{"formula": "Na2Sc2TiSe6 (sodium scandium titanium selenide)", "sg": "C2/m", "case": "vacant Se site (VSe)", "xc": "ML-DD-RSH-CAM", "remark": "further charges may be stable", "acceptor ionization energy (0/-) [eV]": 1.74}